Estimated by a model fitted to DFT

Task: estimate the ML-estimated r2SCAN+rVV10 result for CuZn(110)/NiSi(111) (MnP structure) (remark: this method has passed no lab check, and failed one on pairs that react).
Answer: W_sep 2.94 J m⁻²

Q: What does ML-estimated r2SCAN+rVV10 give for R-3m HgIn(01-12) on P-3m1 Ta2C(0001)?
A: The W_sep is 2.96 J m⁻².

Q: What does ML-estimated r2SCAN+rVV10 give for cubic NbC(100) on an orthorhombic ScAlN2(010) [wurtzite (10-10)] substrate (remark: this method failed a lab check: work of separation)?
A: The W_sep is 1.84 J m⁻².

Task: estimate the ML-estimated r2SCAN+rVV10 result for pyrochlore Bi2Ru2O7(111) on a fcc Pt(111) substrate.
Answer: W_sep 2.09 J m⁻²

Q: What does ML-estimated r2SCAN+rVV10 give for cubic ZrC(100) on a MoSi2-type TaNi2(001) substrate?
A: The W_sep is 3.34 J m⁻².

Task: estimate the ML-estimated r2SCAN+rVV10 result for tetragonal AgInSe2(101) on a fluorite ThO2(111) substrate.
Answer: W_sep 0.42 J m⁻²

Q: What does ML-estimated r2SCAN+rVV10 give for hexagonal TiB2(0001) on a monoclinic MnPS3(001) substrate (remark: this method failed a lab check: work of separation)?
A: The W_sep is 3.37 J m⁻².

Q: What does ML-estimated r2SCAN+rVV10 give for cubic YMg(100) on an α-Ti3SiC2(0001) substrate?
A: The W_sep is 3.5 J m⁻².

Task: estimate the ML-estimated r2SCAN+rVV10 result for cubic YIr2(110) on an orthorhombic Zn2SnO4(010) [spinel (110)] substrate (remark: this method failed a lab check: work of separation).
Answer: W_sep 3.72 J m⁻²

Q: What does ML-estimated r2SCAN+rVV10 give for bcc Li(100) on an orthorhombic SrRuO3(010) substrate?
A: The W_sep is 3.32 J m⁻².

Q: What does ML-estimated r2SCAN+rVV10 give for Be(0001)/Ga2O3(0001) (corundum structure) (remark: this method failed a lab check: a work of adhesion's change between two substrates)?
A: The W_sep is 1.61 J m⁻².

Q: What does ML-estimated r2SCAN+rVV10 give for hexagonal Ru(0001) on a rock-salt TbAs(100) substrate?
A: The W_sep is 2.82 J m⁻².

Q: What does ML-estimated r2SCAN+rVV10 give for bcc Ta(110) on a L21 Co2FeAl(111) substrate?
A: The W_sep is 4.71 J m⁻².

Q: What does ML-estimated r2SCAN+rVV10 give for monoclinic Ga4GeO8(001) on a cubic CdS(100) substrate?
A: The W_sep is 0.64 J m⁻².

Task: estimate the ML-estimated r2SCAN+rVV10 result for Fd-3m YRh2(100) on Fd-3m LaRh2(100).
Answer: W_sep 4.28 J m⁻²

Q: What does ML-estimated r2SCAN+rVV10 give for P63/mmc Zr(10-10) on Pmc21 AlInN2(110) [wurtzite (10-10)] (remark: this method failed a lab check: work of separation)?
A: The W_sep is 3.8 J m⁻².